A fitted model's guesses for possibly hypothetical materials (not simulated directly)

When SbSe glass (atomic ratio Sb:Se = 9:91) is calculated with ML-r2SCAN+D3 (remark: a learned potential made the glass), the per-atom formation energy is 0.06 eV atom⁻¹.
We ran ML-r2SCAN+D3 on GeSiAsSe glass (atomic ratio Ge:Si:As:Se = 38:12:11:39) (remark: a learned potential made the glass) and found that its per-atom formation energy is -0.09 eV atom⁻¹.
We ran ML-r2SCAN+D3 on AsSe glass (atomic ratio As:Se = 29:71) (remark: a learned potential made the glass) and found that its per-atom formation energy is 0.01 eV atom⁻¹.
We ran ML-r2SCAN+D3 on amorphous Si21As17Se62 (remark: a learned potential made the glass) and found that its per-atom formation energy is -0.26 eV atom⁻¹.
When amorphous Si83Ta9Sc8 oxide is calculated with ML-r2SCAN (remark: a learned potential made the glass), the per-atom formation energy is -2.97 eV atom⁻¹.
When GaSbSeS glass (atomic ratio Ga:Sb:Se:S = 5:24:8:63) is calculated with ML-r2SCAN+D3 (remark: a learned potential made the glass), the per-atom formation energy is -0.14 eV atom⁻¹.
We ran ML-r2SCAN on La–Si–O glass (25.6 at.% La, 12 at.% Si and 62.4 at.% O) (remark: a learned potential made the glass) and found that its per-atom formation energy is -3.47 eV atom⁻¹.
We ran ML-r2SCAN+D3 on AsSe glass (atomic ratio As:Se = 11:89) (remark: a learned potential made the glass) and found that its per-atom formation energy is 0.07 eV atom⁻¹.